Surrogate-model predictions

Formula; Theory; Remark; Work of separation W_sep [J/m²]
Mo(110) bonded to Hf-terminated HfB2(0001); ML-r²SCAN+rVV10; this method has passed no lab check, and failed one on pairs that react; 5.03
Cu3Ge(001) (Pmmn)/La2O3(0001) (P-3m1) interface; ML-r²SCAN+rVV10; this method failed a lab check: work of separation; 0.88
ZrRh3(111) (Pm-3m)/LaMg(100) (Pm-3m) interface; ML-r²SCAN+rVV10; -; 3.3
F-43m BeTe(110) on P-4m2 InGaSb2(100) [zincblende (110)]; ML-r²SCAN+rVV10; -; 0.3
Ta2C(0001) (P-3m1)/CdTe(110) (F-43m) interface; ML-r²SCAN+rVV10; this method failed a lab check: work of separation; 2.01
Ti5Al2C3(0001) (R-3m)/CaIn2P2(0001) (P63/mmc) interface; ML-r²SCAN+rVV10; this method failed a lab check: work of separation; 2.81
P42/mnm SnO2(100) on P4/nmm SrHBr(001); ML-r²SCAN+rVV10; -; 0.33
ScNbO4(110) (P2/c)/InGaAs2(100) (P-4m2) [zincblende (110)] interface; ML-r²SCAN+rVV10; -; 0.48
CaAg(001) (Cmcm)/HfSi(001) (Pnma) interface; ML-r²SCAN+rVV10; -; 1.82
ThTe(111) (Pm-3m)/NbSe2(0001) (P63/mmc) interface; ML-r²SCAN+rVV10; -; 2.25
P6/mmm LaCu2(0001) on Fm-3m K2Se(110); ML-r²SCAN+rVV10; this method failed a lab check: work of separation; 0.82
Gd2BiO2(103) (I4/mmm)/GeTe(11-20) (R3m) interface; ML-r²SCAN+rVV10; this method failed a lab check: work of separation; 0.73
Na2Te(110) (Fm-3m)/Y2Ti2O7(110) (Fd-3m) interface; ML-r²SCAN+rVV10; -; 0.69
R-3m Sb(0001) on Im-3m Nb(110); ML-r²SCAN+rVV10; -; 1.84
Pm-3m LiTl(110) on Fm-3m Al(110); ML-r²SCAN+rVV10; -; 1.33
P63/mmc Ru(0001) on P6/mmm SrPd5(11-21); ML-r²SCAN+rVV10; -; 3.53
Au(111) (Fm-3m)/YB6(111) (Pm-3m) interface; ML-r²SCAN+rVV10; -; 1.94
Fm-3m HfC(100) on Fd-3m NdPt2(111); ML-r²SCAN+rVV10; -; 2.54
Ia-3 In2O3(100) on I4/mmm Ba2HfS4(001); ML-r²SCAN+rVV10; -; 1.17
Dy(0001) (P63/mmc)/PdCu3(100) (Pm-3m) interface; ML-r²SCAN+rVV10; -; 3.59
LiGa(110) (Fd-3m)/Tm(0001) (P63/mmc) interface; ML-r²SCAN+rVV10; -; 2.17
NbIr(110) (P4/mmm)/Cr(110) (Im-3m) interface; ML-r²SCAN+rVV10; -; 4.75
R-3m CuAlO2(11-20) on P63/mmc BN(0001); ML-r²SCAN+rVV10; -; 0.39
PaOBr3(10-1) (C2/m)/AgAlS2(110) (I-42d) interface; ML-r²SCAN+rVV10; -; 0.32
Fm-3m NaF(100) on P4/nmm LiOH(001); ML-r²SCAN+rVV10; -; 0.37
PtCoO2(0001) (R-3m)/ScAs(100) (Fm-3m) interface; ML-r²SCAN+rVV10; -; 4.05
Rh(001) on RhSi(110) (FeSi structure); ML-r²SCAN+rVV10; this method has passed no lab check, and failed one on pairs that react; 4.35
Pca21 CoAsS(010) on Amm2 KNbO3(100); ML-r²SCAN+rVV10; -; 0.41
VTc(100) (Pm-3m)/Ir3Si(001) (I4/mcm) interface; ML-r²SCAN+rVV10; -; 6.08
I4/mmm HfH2(112) on Fm-3m LuN(100); ML-r²SCAN+rVV10; this method failed a lab check: work of separation; 2.25
ZrTe(11-20) (P-6m2)/TiIr3(110) (Pm-3m) interface; ML-r²SCAN+rVV10; -; 3.47
Ti8C5(01-12) (R-3m)/CdSnAs2(100) (I-42d) interface; ML-r²SCAN+rVV10; this method failed a lab check: work of separation; 1.8